KTa0.5Sb0.5O3/NaTa0.5Sb0.5O3 heterostructure (substrate: KTaO3(001))
functional: an ML model of a dielectric-dependent hybrid with spin–orbit coupling
remark: this method failed a lab check
conduction band offset ΔEc (positive if lower in KTa0.5Sb0.5O3): -0.11 eV

BaZrO3/YScO3 on SrTiO3(001)
functional: an ML model of a dielectric-dependent hybrid with spin–orbit coupling
remark: this method failed a lab check
conduction band offset ΔEc (positive if lower in BaZrO3): 1.99 eV

BiAlO3/K0.5Ag0.5NbO3 heterostructure (substrate: SrTiO3(001))
functional: an ML model of a dielectric-dependent hybrid with spin–orbit coupling
remark: this method failed a lab check
conduction band offset ΔEc (positive if lower in BiAlO3): -0.25 eV

BiAlO3/SrSnO3 heterostructure (substrate: BiLuO3(001))
functional: an ML model of a dielectric-dependent hybrid with spin–orbit coupling
remark: this method failed a lab check
conduction band offset ΔEc (positive if lower in BiAlO3): 0.36 eV

PbHf0.75Sn0.25O3/KTaO3 heterostructure (substrate: LaAlO3(001))
functional: an ML model of a dielectric-dependent hybrid with spin–orbit coupling
remark: this method failed a lab check
conduction band offset ΔEc (positive if lower in PbHf0.75Sn0.25O3): -0.35 eV

CaSnO3/Ba0.5Sr0.5Zr0.5Ge0.5O3 heterostructure (substrate: PbHf0.75Ti0.25O3(001))
functional: an ML model of a dielectric-dependent hybrid with spin–orbit coupling
remark: this method failed a lab check
conduction band offset ΔEc (positive if lower in CaSnO3): 2.05 eV

β-Al1.25In0.25Ga0.5O3/β-(Al0.75In0.25)2O3 heterostructure (substrate: β-Ga2O3(010))
functional: an ML model of a dielectric-dependent hybrid with spin–orbit coupling
remark: this method failed a lab check
conduction band offset ΔEc (positive if lower in β-Al1.25In0.25Ga0.5O3): 0.06 eV

β-AlGaO3/β-In0.25Ga1.75O3 on β-Al1.5In0.5O3(001)
functional: an ML model of a dielectric-dependent hybrid with spin–orbit coupling
remark: this method failed a lab check
conduction band offset ΔEc (positive if lower in β-AlGaO3): -1.07 eV

β-Al0.75In0.5Ga0.75O3/β-Ga2O3 heterostructure (substrate: β-Al0.75Ga1.25O3(001))
functional: an ML model of a dielectric-dependent hybrid with spin–orbit coupling
remark: this method failed a lab check
conduction band offset ΔEc (positive if lower in β-Al0.75In0.5Ga0.75O3): 0.03 eV

La0.5Y0.5LuO3/Ba0.5Pb0.5SnO3 heterostructure (substrate: Sr0.5Ca0.5TiO3(001))
functional: an ML model of a dielectric-dependent hybrid with spin–orbit coupling
remark: this method failed a lab check
conduction band offset ΔEc (positive if lower in La0.5Y0.5LuO3): -3.70 eV

β-(In0.125Ga0.875)2O3/β-AlIn0.5Ga0.5O3 heterostructure (substrate: β-Al0.75In0.25GaO3(001))
functional: an ML model of a dielectric-dependent hybrid with spin–orbit coupling
remark: this method failed a lab check
conduction band offset ΔEc (positive if lower in β-In0.25Ga1.75O3): 0.28 eV

LaGaO3/SrHfO3 on KNbO3(001)
functional: an ML model of a dielectric-dependent hybrid with spin–orbit coupling
remark: this method failed a lab check
conduction band offset ΔEc (positive if lower in LaGaO3): 0.43 eV

β-Al0.5In0.5GaO3/β-(Al0.375Ga0.625)2O3 heterostructure (substrate: β-AlGaO3(001))
functional: an ML model of a dielectric-dependent hybrid with spin–orbit coupling
remark: this method failed a lab check
conduction band offset ΔEc (positive if lower in β-Al0.5In0.5GaO3): 0.83 eV

Ba0.5Sr0.5Hf0.5Sn0.5O3/PbHf0.75Ti0.25O3 heterostructure (substrate: PbZrO3(001))
functional: an ML model of a dielectric-dependent hybrid with spin–orbit coupling
remark: this method failed a lab check
conduction band offset ΔEc (positive if lower in Ba0.5Sr0.5Hf0.5Sn0.5O3): -1.94 eV

PbTiO3/LaAl0.5Y0.5O3 heterostructure (substrate: SrTiO3(001))
functional: an ML model of a dielectric-dependent hybrid with spin–orbit coupling
remark: this method failed a lab check
conduction band offset ΔEc (positive if lower in PbTiO3): 3.20 eV

LaAl0.5Sc0.5O3/Sr0.5Pb0.5Sn0.5Ti0.5O3 heterostructure (substrate: BaTiO3(001))
functional: an ML model of a dielectric-dependent hybrid with spin–orbit coupling
remark: this method failed a lab check
conduction band offset ΔEc (positive if lower in LaAl0.5Sc0.5O3): -1.71 eV